Surrogate-model predictions for real and hypothetical materials (not simulated directly).

With ML-r²SCAN+rVV10, we obtain for orthorhombic KAuNpS$_{3}$ [Cmcm, #63] a formation energy of -1.4 eV per atom.
Calculations on Sc3Mg2AlB12 [R3m] with ML-r²SCAN yield a formation energy of -0.5 eV per atom.
With ML-r²SCAN, we obtain for tetragonal Pt$_{7}$Zn$_{2}$Sn [I4/mmm, #139] a formation energy of -0.4 eV per atom.
Calculations on orthorhombic Li$_{2}$BeS$_{2}$ [Ibam, #72] with ML-r²SCAN+rVV10 yield a formation energy of -1.3 eV per atom.
Calculations on monoclinic As3 Co6 Fe6 U1 [P2/m] with ML-r²SCAN yield a formation energy of -0.1 eV per atom.
With ML-r²SCAN+rVV10, we obtain for monoclinic C$_{13}$H$_{9}$ZnNO$_{5}$ [C2/c, #15] a formation energy of -0.4 eV per atom.
Calculations on tetragonal CaPd$_{2}$As$_{2}$ [P4/nmm, #129] with ML-r²SCAN yield a formation energy of -0.8 eV per atom.
With ML-r²SCAN, we obtain for ErHf3Co36Si8 [I4mm] a formation energy of -0.2 eV per atom.
With ML-r²SCAN, we obtain for monoclinic V$_{3}$Ga$_{3}$Ni$_{8}$Rh$_{10}$Au$_{3}$ [Cm, #8] a formation energy of -0.3 eV per atom.
With ML-r²SCAN, we obtain for monoclinic Mg$_{2}$Zn$_{2}$In$_{5}$Au$_{2}$ [P2/m, #10] a formation energy of -0.2 eV per atom.
With ML-r²SCAN+rVV10, we obtain for tetragonal Tl$_{2}$CuSbS$_{4}$ [I-4, #82] a formation energy of -0.3 eV per atom.
Calculations on Ca3Y6Ga3P4 [Cmcm] with ML-r²SCAN+rVV10 yield a formation energy of -1.2 eV per atom.
Calculations on rhombohedral YThTaMoC$_{4}$ [R3m, #160] with ML-r²SCAN yield a formation energy of -0.4 eV per atom.
With ML-r²SCAN, we obtain for orthorhombic Ba$_{7}$Al$_{2}$V$_{3}$Cr$_{2}$Ag$_{3}$ [Pmmm, #47] a formation energy of 0.0 eV per atom.
With ML-r²SCAN, we obtain for trigonal Sr$_{2}$MnNi$_{4}$Sb$_{2}$ [P3m1, #156] a formation energy of -0.4 eV per atom.
With ML-r²SCAN, we obtain for tetragonal BaSr$_{12}$Zr$_{3}$ [P4/mmm, #123] a formation energy of 0.1 eV per atom.